interface of β-Al0.25In0.5Ga1.25O3 with β-Ga1.5In0.5O3, strained to β-Al0.5Ga1.5O3 (−201) by an ML model of a dielectric-dependent hybrid + spin-orbit coupling (remark: this method failed a lab check) -> CBO (second layer relative to the first layer) -0.1 eV
interface of LaY0.5In0.5O3 with SrHfO3, strained to Ba0.5Pb0.5TiO3 (001) by an ML model of a dielectric-dependent hybrid + spin-orbit coupling (remark: this method failed a lab check) -> CBO (second layer relative to the first layer) -0.5 eV